Surrogate-model predictions for real and hypothetical materials (not first-principles results):

ML-DFT-r2SCAN run on Mg3ZnO4 (I4/mmm) (remark: without LO-TO splitting) finished: highest Γ-point phonon frequency = 556 cm⁻¹
ML-DFT-r2SCAN run on ZnS(110) contacted by NiGa finished: interfacial energy γ = 1.11 J/m^2
ML-DFT-r2SCAN run on AuAg5Cl4 (#8) finished: high-frequency relative permittivity = 5.14
ML-DD-RSH-CAM run on manganese bismuth telluride (#166), substitutional La on the Mn site (La(Mn)) (remark: further charges may be stable) finished: donor level (+/0) above E_v = 1.01 eV
ML-DFT-r2SCAN run on Dy2AlIn2GaO4 (Pm) finished: rigidity modulus = 37.5 GPa
ML-HSE06 + SOC run on GaAs0.3125P0.6875/AlAs0.5625P0.4375 on GaAs(001) (remark: this method failed a lab check) finished: E_c(AlAs0.5625P0.4375) - E_c(GaAs0.3125P0.6875) = -0.29 eV
ML-r²SCAN+rVV10 run on amorphous Y53La44Ge3 oxide (remark: a learned potential made the glass) finished: modulus of elasticity = 91 GPa
ML-DFT-r2SCAN run on Cu2Na2Si4S11(001) (#2) finished: specific surface energy = 0.12 J/m^2
ML-DFT-r2SCAN run on Ra4Mg8CdAs4O23 (C2/m) finished: clamped-ion permittivity ε_∞ computed with the r2SCAN functional = 3.33
ML-r²SCAN with HSE06's shift run on Hf20.4Ta5.6Si3.9La3O67.1 glass (remark: a learned potential made the glass; this method failed a lab check) finished: estimated optical band gap E_g from the Tauc plot = 5.17 eV
ML-DFT-r2SCAN run on GaFe2Sc(210) (#51) finished: specific surface energy = 1.74 J/m^2
ML-HSE06 + SOC run on Ge/Si0.9375Sn0.0625 on Ge0.9Sn0.1(110) (remark: this method failed a lab check) finished: E_v(Ge) - E_v(Si0.9375Sn0.0625) = 0.45 eV